Estimates for ideal, clean interfaces

estimated r2SCAN+rVV10 gives Rb2O(111) covered by Hf2N2S(0001) a work of separation of 0.43 J/m².
estimated r2SCAN+rVV10 predicts that Ru5Si3(010) covered by Ni3Sn4(100) has a work of separation of 3.65 J/m².
estimated r2SCAN+rVV10 gives AgGaTe2(101) covered by Ba2ZnAs2(010) a work of separation of 0.74 J/m².
estimated r2SCAN+rVV10 gives SnF3(110) covered by MgPd(110) (remark: this method failed a lab check: work of separation) a work of separation of 1.82 J/m².
estimated r2SCAN+rVV10 predicts that ZrNi3(10-10) covered by Rh(110) has a work of separation of 4.75 J/m².
estimated r2SCAN+rVV10 gives LaOBr(001) covered by CsHgF3(100) a work of separation of 0.5 J/m².
estimated r2SCAN+rVV10 gives ThN(100) covered by Pt6Si5(001) a work of separation of 2.99 J/m².
estimated r2SCAN+rVV10 gives BeO(11-20) covered by HfN(100) (remark: this method failed a lab check: work of separation) a work of separation of 2.56 J/m².